Estimates, from a fitted model

Columns: ML-estimated coefficient of linear thermal expansion [10⁻⁶ K⁻¹]; ML-estimated highest optical mode frequency [cm⁻¹]; ML-estimated point of fusion [K]
EuIn | 21 109 1235
Ni0.31Fe0.69 | 11 295 1487
AlV2O | 11 514 1872
GaMnNiRh | 13 245 1495
NaIn(SnO3)2 | 10 724 1871
Y1.9Sc0.1Si2O7 | 3.6 1062 2093
CoTaO4 | 5.2 883 2003
Al1.7Ga0.3O3 | 6.6 812 2031
CsGdGeSe4 | 19 292 1259
B0.84Sc0.16N | 3.7 1459 1786
O2H8Ba5N4 | 16 2868 920
Hf0.95Y0.05 | 6.4 140 2292
CeIn5Cu | 18 183 1073
ScInS3 | 11 369 1428
Li2Te0.96Se0.04 | 27 348 1409
LaN2 | 13 1295 1699
Ti3Mn2B3N2 | 8 823 2301
CsSiBiO4 | 16 1001 1197
Nb5N3 | 6.8 625 2524
BaTmO3 | 10 605 2298
Hf2OsSe | 7.7 237 2395
MnCrCoAu | 13 249 1471
Al4GeC4 | 7.4 858 1840
Ti3TlS6 | 16 425 1371
DyPdMg | 15 235 1270
Pt0.96Pd0.04 | 9 199 1976
Bi3InO6 | 13 626 1306
Ti2V0.4P3.6Se13 | 17 512 824
Ba10MnGa4TeO20 | 12 744 1742
Sr0.77Ca0.23CO3 | 22 1547 1301
Na0.94Ti0.15Ni0.85O2 | 14 629 1416
Ca2Sb0.96Bi0.04 | 18 235 1826